Neural-network predictions for materials that may not exist (not simulated directly).

formula & space group & theory & first-moment Debye temperature [K] \\
\hline
LiBSe₂ & P-1 & ML-r²SCAN+rVV10 & 539 \\
Ra3Al3TaSi2O14 & P321 & ML-r²SCAN & 800 \\
La4Co2O9 & P21/c & ML-r²SCAN & 554 \\
Na₂PoO₃ & P2₁/c & ML-r²SCAN & 520 \\
AuZn₂ & Pmn2₁ & ML-r²SCAN & 215 \\
MgTlF₅ & C2/c & ML-r²SCAN & 507 \\
Y₁₀PdAl₃ & P6₃/mmc & ML-r²SCAN & 246 \\
GeSnO₃ & P2₁/m & ML-r²SCAN+rVV10 & 669 \\